cubic V15LaC16 (space group No. 229) | ML-r2SCAN | ΔH_f: -0.40 eV atom⁻¹
amorphous 35.1Y2O3·47.3SiO2·17.6Al2O3 | ML-r2SCAN+rVV10 (remark: a learned potential made the glass) | modulus of elasticity in tension: 104 GPa
Ru/ZnSe(110) contact | ML-r2SCAN | areal energy density of the interface: 1.88 J/m^2
(10-1) monoclinic MgSrAsBr surface (space group No. 4) | ML-r2SCAN+rVV10 | IP: 4.26 eV
NaNbMo2S6 (space group P-3) | ML-r2SCAN+rVV10 and HSE06 | total (electronic + ionic) dielectric constant: 12.8
AuAsF6 (space group Fm-3m) | ML-r2SCAN | electron effective mass: 0.54 m0
(01-12) rhombohedral BeCa18Sr8O27 surface (space group No. 166) | ML-r2SCAN | IP: 3.90 eV
Cu(001) on Hf-ended SrHfO3(101) (orthorhombic perovskite structure) | ML-r2SCAN+rVV10 (remark: this method failed a lab check) | work of separation W_sep: 1.38 J/m^2
Tb3In5Se12 (space group P21/m) | ML-HSE06 (remark: without LO-TO splitting) | ω_max(Γ): 242 cm⁻¹
amorphous 19.8Nb2O5·37.1TiO2·24WO3·19.2ZrO2 | ML-r2SCAN (remark: a learned potential made the glass) | low-frequency dielectric constant: 20.6
film of Sn(100) on IrSi(011) (MnP structure) | ML-r2SCAN+rVV10 (remark: this method failed a lab check) | work of separation W_sep: 1.77 J/m^2
Br in Pd at 600 K | ML-r2SCAN | free energy of solute segregation to grain boundaries: -0.77 eV